Estimated by a model fitted to DFT

| compound | symmetry | system | theory | remark | result |
|---|---|---|---|---|---|
| 2H-tungsten disulfide | - | vanadium at an interstitial site adjacent to a Ge dopant on a W site | surrogate HSE06 | - | binding energy (positive if they attract) (between neutral defects) 3.27 eV |
| 2H-MoS2 | P63/mmc | N on S's site next to interstitial Ni | ML-estimated HSE06 | shallow levels aren't counted | transition level below conduction band (0/-1) 0.25 eV |